- non-crystalline Sr-Ta-Si-O (cation ratio Sr:Ta:Si = 52:38:10): ML-r2SCAN (remark: a learned potential made the glass) predicted electronic band gap taking tail states into account 4.0 eV
- non-crystalline Sc21.3Ge18.9O40.1N19.7: ML-HSE06 (remark: a learned potential made the glass) predicted electronic band gap taking tail states into account 3.8 eV
- non-crystalline Si24.3Ta7.3Al3.1O52.9N12.4: ML-r2SCAN (remark: a learned potential made the glass) predicted electronic band gap taking tail states into account 2.7 eV
- non-crystalline Si-Ta-Al-O (cation ratio Si:Ta:Al = 46:39:15): ML-r2SCAN (remark: a learned potential made the glass) predicted electronic band gap taking tail states into account 3.8 eV
- amorphous Si75La25 oxynitride with 20% N: ML-HSE06 (remark: a learned potential made the glass) predicted electronic band gap taking tail states into account 4.7 eV
- a-Si–Ti–O (29.3 at.% Si, 4 at.% Ti and 66.7 at.% O): ML-HSE06 (remark: a learned potential made the glass) predicted electronic band gap taking tail states into account 5.4 eV
- non-crystalline Si-Ta-O (cation ratio Si:Ta = 52:48): ML-HSE06 (remark: a learned potential made the glass) predicted electronic band gap taking tail states into account 5.1 eV
- non-crystalline germanium-arsenic-selenium (50 at.% Ge, 13 at.% As and 37 at.% Se): ML-r2SCAN+D3 (remark: a learned potential made the glass) predicted E_gap (excl. tail states) 1.3 eV
- amorphous Si40Y28La25Mn7 oxide: ML-HSE06 (remark: a learned potential made the glass) predicted electronic band gap taking tail states into account 5.0 eV
- amorphous La44Y29Si27 oxide: ML-r2SCAN (remark: a learned potential made the glass) predicted electronic band gap taking tail states into account 4.3 eV
- non-crystalline germanium-arsenic-sulfur (35 at.% Ge, 21 at.% As and 44 at.% S): ML-r2SCAN+D3 (remark: a learned potential made the glass) predicted E_gap (excl. tail states) 1.6 eV
- non-crystalline germanium-arsenic-antimony-tellurium-selenium (5 at.% Ge, 22 at.% As, 10 at.% Sb, 9 at.% Te and 54 at.% Se): ML-r2SCAN+D3 (remark: a learned potential made the glass) predicted E_gap (excl. tail states) 1.5 eV
- non-crystalline germanium-tellurium-selenium (6 at.% Ge, 12 at.% Te and 82 at.% Se): ML-r2SCAN+D3 (remark: a learned potential made the glass) predicted E_gap (excl. tail states) 1.4 eV
- non-crystalline silicon-antimony-tellurium (27 at.% Si, 10 at.% Sb and 63 at.% Te): ML-r2SCAN+D3 (remark: a learned potential made the glass) predicted E_gap (excl. tail states) 1.3 eV
- amorphous Si71Al19La10 oxide: ML-r2SCAN (remark: a learned potential made the glass) predicted electronic band gap taking tail states into account 4.4 eV
- non-crystalline Al/Sr-doped GeO2 (13 cation % Al and 7 cation % Sr): ML-HSE06 (remark: a learned potential made the glass) predicted electronic band gap taking tail states into account 4.7 eV
- non-crystalline Si-Mg-Ta-O (cation ratio Si:Mg:Ta = 56:35:9): ML-r2SCAN (remark: a learned potential made the glass) predicted electronic band gap taking tail states into account 4.2 eV
- amorphous Mg41Al36Ta17As6 oxide: ML-r2SCAN (remark: a learned potential made the glass) predicted electronic band gap taking tail states into account 3.9 eV
- non-crystalline Mg17.8Si16La10.7O35N20.5: ML-r2SCAN (remark: a learned potential made the glass) predicted electronic band gap taking tail states into account 2.9 eV
- amorphous As87Y13 oxynitride with 9% N: ML-HSE06 (remark: a learned potential made the glass) predicted electronic band gap taking tail states into account 3.9 eV
- non-crystalline Mg/Ti-doped SiO2 (20 cation % Mg and 3 cation % Ti): ML-r2SCAN (remark: a learned potential made the glass) predicted electronic band gap taking tail states into account 3.5 eV
- non-crystalline germanium-arsenic-antimony-selenium (6 at.% Ge, 19 at.% As, 4 at.% Sb and 71 at.% Se): ML-r2SCAN+D3 (remark: a learned potential made the glass) predicted E_gap (excl. tail states) 1.6 eV
- amorphous Si73As15Al12 oxynitride with 9% N: ML-HSE06 (remark: a learned potential made the glass) predicted electronic band gap taking tail states into account 4.8 eV
- a-Sc–Sr–O–N (34.2 at.% Sc, 9.1 at.% Sr, 49.3 at.% O and 7.4 at.% N): ML-r2SCAN (remark: a learned potential made the glass) predicted electronic band gap taking tail states into account 3.0 eV
- non-crystalline germanium-silicon-selenium (13 at.% Ge, 14 at.% Si and 73 at.% Se): ML-HSE06 (remark: a learned potential made the glass) predicted E_gap (excl. tail states) 2.5 eV
- non-crystalline germanium-antimony-tellurium (11 at.% Ge, 40 at.% Sb and 49 at.% Te): ML-HSE06 (remark: a learned potential made the glass) predicted E_gap (excl. tail states) 1.2 eV
- non-crystalline gallium-germanium-selenium (10 at.% Ga, 38 at.% Ge and 52 at.% Se): ML-r2SCAN+D3 (remark: a learned potential made the glass) predicted E_gap (excl. tail states) 1.6 eV
- amorphous Si68Mg17Ti15 oxide: ML-HSE06 (remark: a learned potential made the glass) predicted electronic band gap taking tail states into account 4.5 eV
- non-crystalline antimony-selenium-sulfur (19 at.% Sb, 68 at.% Se and 13 at.% S): ML-HSE06 (remark: a learned potential made the glass) predicted E_gap (excl. tail states) 1.6 eV
- non-crystalline Si26.7Ta5.5Ti4.4O38.7N24.7: ML-HSE06 (remark: a learned potential made the glass) predicted electronic band gap taking tail states into account 3.1 eV
- non-crystalline germanium-antimony-tellurium-selenium (38 at.% Ge, 13 at.% Sb, 32 at.% Te and 17 at.% Se): ML-HSE06 (remark: a learned potential made the glass) predicted E_gap (excl. tail states) 1.3 eV
- non-crystalline Al-Sr-Si-O (cation ratio Al:Sr:Si = 50:33:17): ML-HSE06 (remark: a learned potential made the glass) predicted electronic band gap taking tail states into account 5.1 eV